Machine-learning estimates, not calculations

1. α-Al2O3, nearest-neighbour configuration of the Te-on-O substitution and substitutional C on the O site: ML-estimated HSE06 charge-conserving binding energy for C_O(-2) + Te_O(0) → C_O–Te_O(-2) 0.93 eV
2. monoclinic HfO2 [P21/c], Fe-on-Hf substitution with Na substituting for Hf as its nearest neighbour: estimated HSE06 (remark: shallow levels aren't counted) -2/-3 charge-state transition energy above the VBM 2.12 eV
3. monoclinic ZrO2 [P21/c], Si atom occupying a Zr site next to a Mn interstitial: estimated HSE06 (remark: shallow levels aren't counted) E(+2/+1) − E_VBM 2.72 eV
4. 4H-SiC [P63mc], Cl at a site normally held by C in the first coordination shell of one S atom in place of a host C atom: surrogate HSE06 binding energy of the complex formed via Cl_C(-1) + S_C(0) → Cl_C–S_C(-1) 0.51 eV